Rough figures, taken from calculations and perturbed at random.

The value we adopt for the approximate DFT-HSE06 interfacial interstitial energy relative to the main interface site of the Si0.5Ge0.5/Si(001) heterojunction with F incorporated interstitially at the interface (areal density 1.69 × 10¹⁴ cm⁻²) (remark: the alloy is an ordered stand-in) is about -0.02 eV.
In the approximate DFT-r2SCAN description of interfacial Be occupying Ga or In lattice sites in the In0.25Ga0.75As/GaAs(001) heterostructure (areal density 1.56 × 10¹⁴ cm⁻²), the energy relative to the main interface site (Ga site, third atomic layer of GaAs) is 0.0 eV.
With the approximate DFT-r2SCAN functional, the energy at the substitutional site in the second Ge atomic layer relative to the main interface site for Pb in place of Ge at the interface of GaAs on Ge(110) (1.46×10¹⁴ per cm²) works out to 0.04 eV.
Going by approximate DFT-r2SCAN, the interfacial interstitial energy relative to the main interface site for the GaAs/Ge(110) heterojunction with F incorporated interstitially at the interface (areal density 1.46 × 10¹⁴ cm⁻²) should be about 0.0 eV.
We report the approximate DFT-r2SCAN energy at the substitutional site in the second Ge atomic layer relative to the main interface site for Zn_Ge or Zn_Si at the Si0.5Ge0.5/Ge(001) heterointerface (areal density 1.55 × 10¹⁴ cm⁻²) (remark: the alloy is an ordered stand-in) as -0.03 eV.
